Estimates from a network trained on simulations for possibly hypothetical materials:

With ML-r²SCAN with spin–orbit coupling, we obtain for CsNaMo3O10 (P-1) a coefficient α of the linear-in-k spin splitting in the conduction band of 0.0000 eV Å.
With ML-r²SCAN with spin–orbit coupling, we obtain for magnesium germanium nitride (P4/nmm) a coefficient α of the linear-in-k spin splitting in the conduction band of 0.0000 eV Å.
With ML-r²SCAN with spin–orbit coupling, we obtain for CsUO3F (P21/m) a coefficient α of the linear-in-k spin splitting in the conduction band of 0.0000 eV Å.
Calculations on RbK2CdCl5 (I4/mcm) with ML-r²SCAN with spin–orbit coupling yield a coefficient α of the linear-in-k spin splitting in the conduction band of 0.0000 eV Å.